Machine-learning estimates for possibly hypothetical materials (not calculations)

| Formula | Method | Remark | Result |
|---|---|---|---|
| Si-La-Ti-O glass (cation ratio Si:La:Ti = 79:18:3) | ML-r²SCAN | a learned potential made the glass | estimated Eg including tail states 4.0 eV |
| As-Te-Ge-Ga-Se glass (27 at.% Te, 17 at.% Ge, 11 at.% Ga and 6 at.% Se, balance As) | ML-r2SCAN+D3 | a learned potential made the glass | estimated bandgap energy with band tails omitted 1.2 eV |
| amorphous As54Ti30Sc16 oxide | ML-HSE | a learned potential made the glass | estimated Eg including tail states 4.3 eV |
| silicon lanthanum magnesium oxide glass (Si0.6La0.28Mg0.12O1.74) | ML-HSE | a learned potential made the glass | estimated Eg including tail states 5.8 eV |
| SiTaYON glass (17.6 at.% Si, 14.5 at.% Ta, 1.7 at.% Y, 50.3 at.% O and 15.9 at.% N) | ML-r²SCAN | a learned potential made the glass | estimated Eg including tail states 2.7 eV |
| AlSiScON glass (23.2 at.% Al, 13.9 at.% Si, 3.7 at.% Sc, 41.5 at.% O and 17.8 at.% N) | ML-r²SCAN | a learned potential made the glass | estimated Eg including tail states 3.2 eV |
| amorphous Ti52Al25Si23 oxide | ML-HSE | a learned potential made the glass | estimated Eg including tail states 4.2 eV |
| amorphous Te46Ta24Mg15La15 oxide | ML-HSE | a learned potential made the glass | estimated Eg including tail states 4.0 eV |
| Te-Sb-S-Ga glass (9 at.% Sb, 3 at.% S and 2 at.% Ga, balance Te) | ML-r2SCAN+D3 | a learned potential made the glass | estimated bandgap energy with band tails omitted 0.9 eV |
| amorphous Si66Al26Y8 oxide | ML-r²SCAN | a learned potential made the glass | estimated Eg including tail states 4.7 eV |
| Te-Ge-Se glass (12 at.% Ge and 7 at.% Se, balance Te) | ML-HSE | a learned potential made the glass | estimated bandgap energy with band tails omitted 1.3 eV |
| amorphous Mg80Te17Y3 oxide | ML-r²SCAN | a learned potential made the glass | estimated Eg including tail states 3.1 eV |
| Si-Al-O glass (cation ratio Si:Al = 96:4) | ML-r²SCAN | a learned potential made the glass | estimated Eg including tail states 5.2 eV |
| MgTaON glass (33 at.% Mg, 12.8 at.% Ta, 32.5 at.% O and 21.7 at.% N) | ML-r²SCAN | a learned potential made the glass | estimated Eg including tail states 2.8 eV |
| amorphous As17Ga9S61Se13 | ML-HSE | a learned potential made the glass | estimated bandgap energy with band tails omitted 2.3 eV |
| Se-Ge-Te glass (28 at.% Ge and 17 at.% Te, balance Se) | ML-r2SCAN+D3 | a learned potential made the glass | estimated bandgap energy with band tails omitted 1.5 eV |
| Si-Mg-Ti-O glass (cation ratio Si:Mg:Ti = 91:5:4) | ML-r²SCAN | a learned potential made the glass | estimated Eg including tail states 3.7 eV |
| SiTaYON glass (16.2 at.% Si, 13.5 at.% Ta, 4 at.% Y, 54.3 at.% O and 11.9 at.% N) | ML-HSE | a learned potential made the glass | estimated Eg including tail states 3.9 eV |
| Te-Ge-Sb glass (27 at.% Ge and 26 at.% Sb, balance Te) | ML-HSE | a learned potential made the glass | estimated bandgap energy with band tails omitted 1.2 eV |
| amorphous Ge22As7Se71 | ML-HSE | a learned potential made the glass | estimated bandgap energy with band tails omitted 2.4 eV |
| Te-Ge-Sb glass (45 at.% Ge and 6 at.% Sb, balance Te) | ML-r2SCAN+D3 | a learned potential made the glass | estimated bandgap energy with band tails omitted 1.0 eV |
| Ge-S-Sb glass (36 at.% S and 17 at.% Sb, balance Ge) | ML-r2SCAN+D3 | a learned potential made the glass | estimated bandgap energy with band tails omitted 1.2 eV |
| Ga-Ge-Si glass (24 at.% Ge and 8 at.% Si, balance Ga) | ML-HSE | a learned potential made the glass | estimated bandgap energy with band tails omitted 1.8 eV |
| Si-Sr-O glass (cation ratio Si:Sr = 79:21) | ML-r²SCAN | a learned potential made the glass | estimated Eg including tail states 4.3 eV |